Surrogate-model predictions

| Crystal | System | Functional | Result |
|---|---|---|---|
| zinc-blende BN | Sc replacing a B atom next to a Cl interstitial | ML-HSE06 | binding energy for Sc_B(0) + Cl_i(0) → Sc_B–Cl_i(0) 0.89 eV |
| diamond | Bi_C-P_C complex | ML-HSE06 | binding energy (attraction positive) for Bi_C(+1) + P_C(+1) → Bi_C–P_C(+2) -2.95 eV |